* Ti0.44Ga0.25P0.31 amorphous alloy: ML-DFT-r2SCAN (remark: a learned potential made the glass) ΔEf -0.67 eV/atom
* a-Si0.19O0.75H0.06 (mass density 2.629 g cm⁻³): ML-r²SCAN+rVV10 (remark: a learned potential made the glass) ΔEf -1.98 eV/atom